Note: every value here is a machine-learned estimate of the named method's result; none was calculated or measured. Some random noise has been added.

Surrogate r2SCAN predicts the relaxed work of adhesion for rock salt-type TiN(110) coated with Au(111), with an amount of S equivalent to 0.15 ML at the boundary (remark: not checked against measurements) to be about 0.8 J/m².
In surrogate r2SCAN, the dopant segregation energy associated with the Fe interstitial at the junction of NiGa and SiGe(001) (remark: an idealized interface) is about -2.1 eV.
The surrogate r2SCAN+rVV10 work of adhesion (energy per area to part the interface into relaxed surfaces, leaving the impurity where the energy is lower) for an overlayer of Ir(001) on YVO4(100) (zircon structure) with 5.6 Cr atoms per square nanometre at the buried interface (remark: this method failed a lab check: a work of adhesion's change between two substrates) is about 1.5 J/m².
The surrogate r2SCAN+rVV10 data give the work of separation (relaxed, with the impurity staying on whichever surface gives the lower energy) for a film of Cu3Au(111) on Co2Si-type Ni2Si(101) with B at 4.2 atoms per nm² at the interface (remark: this method has passed no lab check, and failed one on pairs that react) as about 3.11 J/m2.
